Machine-learning estimates for materials that may not exist (not calculations)

Calculations on MgCoGeIrO₈ (#1) with ML-HSE06 yield a high-frequency dielectric constant of 10.
Calculations on KHfReN4 (Pna21) with ML-HSE06 yield an estimated band gap of 3.0 eV.